Learned estimates of DFT results for known or invented materials.

With ML-r2SCAN, we obtain for Fe2GeO5 in C2/c a static dielectric constant ε_0 of 18.5.
With ML-HSE06, we obtain for ZnLu2Te4 in I-4 a static dielectric constant ε_0 of 13.6.
With ML-r2SCAN and r2SCAN+rVV10, we obtain for Sn2Te5 in C2/m a static dielectric constant ε_0 of 62.8.
Calculations on La6Al2GeS14 in P3 with ML-r2SCAN yield a static dielectric constant ε_0 of 16.5.